Surrogate-model predictions

* Rh(001)–Nb-terminated Nb2AlC(0001) interface: ML-predicted r2SCAN+rVV10 (remark: this method has passed no lab check, and failed one on pairs that react) work of separation 6.5 J/m²
* Pa-3 PdSb2(100) on top of I41/amd YSi2(001): ML-predicted r2SCAN+rVV10 work of separation 1.17 J/m²